* InGaAs (31.25% In)/MgSTe (43.75% Te) heterojunction on GaAs(001): ML-HSE06 with spin–orbit coupling (remark: this method failed a lab check) VBM of In0.3125Ga0.6875As relative to MgS0.5625Te0.4375 0.80 eV
* Si0.03125Ge0.96875/Si0.875Sn0.125 on Ge(001): ML-HSE06 with spin–orbit coupling (remark: this method failed a lab check) VBM of Si0.03125Ge0.96875 relative to Si0.875Sn0.125 0.38 eV
* In0.125Al0.125Ga0.75As/In0.375Al0.125Ga0.5As0.5625P0.4375 heterojunction on InP(001): ML-HSE06 with spin–orbit coupling (remark: this method failed a lab check) VBM of In0.125Al0.125Ga0.75As relative to In0.375Al0.125Ga0.5As0.5625P0.4375 0.18 eV
* InAlAs (6.25% In)/In0.25Al0.1875Ga0.5625As heterojunction on In0.25Al0.75As(001): ML-HSE06 with spin–orbit coupling (remark: this method failed a lab check) VBM of In0.0625Al0.9375As relative to In0.25Al0.1875Ga0.5625As -0.39 eV
* Al0.6875Ga0.3125As0.5Sb0.5/Al0.3125Ga0.6875As0.375Sb0.625 heterojunction on GaSb(110): ML-HSE06 with spin–orbit coupling (remark: this method failed a lab check) VBM of Al0.6875Ga0.3125As0.5Sb0.5 relative to Al0.3125Ga0.6875As0.375Sb0.625 -0.23 eV
* In0.5Al0.375Ga0.125As/InAlP (75% In) heterojunction on InP(110): ML-HSE06 with spin–orbit coupling (remark: this method failed a lab check) VBM of In0.5Al0.375Ga0.125As relative to In0.75Al0.25P 0.32 eV
* ZnSSe (75% Se)/GaAsSb (37.5% Sb) heterojunction on GaAs(001): ML-HSE06 with spin–orbit coupling (remark: this method failed a lab check) VBM of ZnS0.25Se0.75 relative to GaAs0.625Sb0.375 -1.55 eV
* In0.9375Ga0.0625As/Al0.875Ga0.125As0.6875Sb0.3125 on In0.625Ga0.375As(110): ML-HSE06 with spin–orbit coupling (remark: this method failed a lab check) VBM of In0.9375Ga0.0625As relative to Al0.875Ga0.125As0.6875Sb0.3125 0.17 eV
* In0.1875Ga0.8125As0.6875Sb0.3125/In0.1875Ga0.8125As0.9375P0.0625 heterojunction on GaAs(001): ML-HSE06 with spin–orbit coupling (remark: this method failed a lab check) VBM of In0.1875Ga0.8125As0.6875Sb0.3125 relative to In0.1875Ga0.8125As0.9375P0.0625 0.51 eV
* CdS/Hg0.4375Zn0.5625Se0.8125Te0.1875 heterojunction on InP(001): ML-HSE06 with spin–orbit coupling (remark: this method failed a lab check) VBM of CdS relative to Hg0.4375Zn0.5625Se0.8125Te0.1875 -1.03 eV
* GaSb/In0.1875Al0.8125As0.5Sb0.5 on InAs(110): ML-HSE06 with spin–orbit coupling (remark: this method failed a lab check) VBM of GaSb relative to In0.1875Al0.8125As0.5Sb0.5 0.62 eV
* AlAsP (6.25% P)/In0.4375Al0.375Ga0.1875As heterojunction on In0.125Ga0.875As(001): ML-HSE06 with spin–orbit coupling (remark: this method failed a lab check) VBM of AlAs0.9375P0.0625 relative to In0.4375Al0.375Ga0.1875As -0.46 eV
* Ge/Si0.21875Ge0.65625Sn0.125 heterojunction on Si0.25Ge0.75(001): ML-HSE06 with spin–orbit coupling (remark: this method failed a lab check) VBM of Ge relative to Si0.21875Ge0.65625Sn0.125 -0.05 eV
* AlGaSb (50% Al)/Al0.4375Ga0.5625As0.4375Sb0.5625 heterojunction on GaSb(001): ML-HSE06 with spin–orbit coupling (remark: this method failed a lab check) VBM of Al0.5Ga0.5Sb relative to Al0.4375Ga0.5625As0.4375Sb0.5625 0.07 eV
* AlAsSb (50% Sb)/In0.1875Al0.75Ga0.0625As0.5Sb0.5 heterojunction on InP(001): ML-HSE06 with spin–orbit coupling (remark: this method failed a lab check) VBM of AlAs0.5Sb0.5 relative to In0.1875Al0.75Ga0.0625As0.5Sb0.5 -0.18 eV
* ZnCdS (68.75% Zn)/Si heterojunction on GaAs(110): ML-HSE06 with spin–orbit coupling (remark: this method failed a lab check) VBM of Zn0.6875Cd0.3125S relative to Si -1.42 eV